Q: What does ML-r2SCAN+rVV10 give for the RuO2 (110) [P4_2/mnm]/InAs (110) [F-43m] interface (remark: this method failed a lab check)?
A: The ideal work of separation (W_sep) is 1.24 J m-2.

Q: What does an ML model of a dielectric-dependent hybrid with spin–orbit coupling give for BaSnO3/KTa0.75Nb0.25O3 on YInO3(001) (remark: this method failed a lab check)?
A: The E_c(KTa0.75Nb0.25O3) - E_c(BaSnO3) is 0.28 eV.